Estimates for ideal, clean interfaces

[estimated r²SCAN+rVV10] P6/mmm YCu5(11-21) on R-3m KSmS2(0001) (remark: this method failed a lab check: work of separation): work of separation = 0.37 J/m²
[estimated r²SCAN+rVV10] orthorhombic Fe3C(010)/bcc Cr(100) interface: work of separation = 4 J/m²
[estimated r²SCAN+rVV10] I4/mmm TaNi2(001) on Fm-3m ErSb(100): work of separation = 2.78 J/m²
[estimated r²SCAN+rVV10] P63/mmc Cr2AlC(0001) on P-6m2 WC(10-10): work of separation = 5.9 J/m²
[estimated r²SCAN+rVV10] cubic RhSi(100)/tetragonal NbTe4(100) interface: work of separation = 0.99 J/m²
[estimated r²SCAN+rVV10] tetragonal Pt2Si(100)/orthorhombic FeB(110) interface: work of separation = 3.43 J/m²
[estimated r²SCAN+rVV10] BaWO4(001) with a V(110) overlayer (remark: this method failed a lab check: a work of adhesion's change between two substrates): work of separation = 1.71 J/m²
[estimated r²SCAN+rVV10] P4/mbm Nb3Si2(100) on Pmn21 AgCd2GaS4(100) (remark: this method failed a lab check: work of separation): work of separation = 2.75 J/m²
[estimated r²SCAN+rVV10] cubic V3Ge(111)/tetragonal Co2B(101) interface: work of separation = 4.72 J/m²
[estimated r²SCAN+rVV10] tetragonal MoO2(101)/hexagonal Ru(10-11) interface: work of separation = 3.11 J/m²
[estimated r²SCAN+rVV10] monoclinic Al2O3(100)/matlockite-type BaHCl(001) interface: work of separation = 0.31 J/m²
[estimated r²SCAN+rVV10] P63mc MoN(10-10) on P63/mmc Pt2Si3(10-10): work of separation = 2.38 J/m²
[estimated r²SCAN+rVV10] Pm-3m ThTe(110) on P4/mmm MnPd(110): work of separation = 2.49 J/m²
[estimated r²SCAN+rVV10] orthorhombic Ni3B(011)/cubic LaRh2(110) interface: work of separation = 4.42 J/m²
[estimated r²SCAN+rVV10] Imm2 Cu2SnTe3(010) on Pnma PtGe(101): work of separation = 1.07 J/m²
[estimated r²SCAN+rVV10] hexagonal YB2(10-11)/tetragonal Ba4Sb2O(001) interface (remark: this method failed a lab check: work of separation): work of separation = 1.03 J/m²